magnesium-indium-selenium glass (28 at.% Mg, 11 at.% In and 61 at.% Se) | ML-r2SCAN+rVV10 (remark: a learned potential made the glass) | dens. 4.38 g/cm³